Formula & Method & Density [g/cm³] \\
\hline
a-SiO$_{2}$–Ta$_{2}$O$_{5}$ (73.4 mol% SiO$_{2}$, 26.6 mol% Ta$_{2}$O$_{5}$) & an ML model of a learned potential & 4.16 \\